# Values estimated by a neural network for known or invented materials (not calculations)

| Crystal | Symmetry | System | Theory | Energy required to interchange two atoms on nearby lattice sites [eV] |
|---|---|---|---|---|
| AgBiS4O14 | I4 | interchange of one Ag atom and one Bi atom, charge: 0 | ML-r²SCAN | 0.33 |
| Nb14WGe | Cmmm | interchange of one Nb atom and one W atom, charge: 0 | ML-r²SCAN | -0.20 |
| CaLa2MnS5 | I4/mcm | interchange of one Ca atom and one La atom, charge: 0 | ML-r²SCAN | 0.71 |
| NaCd2AlTe4 | I-42m | Na and Cd on each other's sites, charge: 0 | ML-r2SCAN+rVV10 | 0.65 |
| LiV6Cu7 | C2/m | interchange of one Cu atom and one Li atom, charge: 0 | ML-r²SCAN | -0.02 |
| UAl4 | I4/mmm | interchange of one Al atom and one U atom, charge: 0 | ML-r²SCAN | 2.23 |
| AuAl4 | Ccce | interchange of one Au atom and one Al atom, charge: 0 | ML-r²SCAN | 0.64 |
| Au2HfTe3 | C2/m | interchange of one Au atom and one Hf atom, charge: 0 | ML-r²SCAN | 1.80 |
| Mg4Pt15Sb | P4/mmm | Mg and Sb on each other's sites, charge: 0 | ML-r²SCAN | -0.22 |
| Pt3Ge | C2/m | interchange of one Pt atom and one Ge atom, charge: 0 | ML-r²SCAN | 1.36 |
| Zr3TlRu | Cmcm | interchange of one Tl atom and one Zr atom, charge: 0 | ML-r²SCAN | 1.35 |
| OsIr2 | P-3m1 | Os and Ir on each other's sites, charge: 0 | ML-r²SCAN | 0.16 |
| TiZnSn | Cmmm | Sn and Zn on each other's sites, charge: 0 | ML-r²SCAN | 0.53 |
| C4H4O2F2 | P-1 | interchange of one F atom and one O atom, charge: 0 | ML-r2SCAN+rVV10 | 1.28 |
| GeMn7Te8 | F-43m | interchange of one Mn atom and one Ge atom, charge: 0 | ML-r2SCAN+rVV10 | 0.66 |
| Al7In7GaSn | P42/mmc | Al and In on each other's sites, charge: 0 | ML-r²SCAN | -0.06 |
| LaCeMgPb | F-43m | interchange of one Mg atom and one Pb atom, charge: 0 | ML-r²SCAN | -0.10 |
| U3Pd3Sn4 | I-43d | Sn and U on each other's sites, charge: 0 | ML-r²SCAN | 2.11 |
| Sr2Ta5Ga3Si10 | P2_1/m | interchange of one Sr atom and one Si atom, charge: 0 | ML-r²SCAN | 4.20 |
| SnPb2O4 | I4_1/amd | interchange of one Sn atom and one Pb atom, charge: 0 | ML-r2SCAN+U | 2.37 |
| ZrTiAg3Au2 | P2/m | Ag and Ti on each other's sites, charge: 0 | ML-r²SCAN | 0.51 |
| Sr7Ge2NbN9 | P2_1/m | interchange of one Ge atom and one Nb atom, charge: 0 | ML-r²SCAN | 1.41 |
| GeAu | P-3m1 | interchange of one Au atom and one Ge atom, charge: 0 | ML-r²SCAN | 0.76 |
| La6Cu2Au | Immm | interchange of one Cu atom and one Au atom, charge: 0 | ML-r²SCAN | 0.05 |